Machine-learning estimates, not calculations

According to ML-predicted HSE06, the Ba_Hf-C_Hf complex in monoclinic HfO2 has a pair binding energy (Ba_Hf(-2) + C_Hf(0) → Ba_Hf–C_Hf(-2)) of 1.63 eV.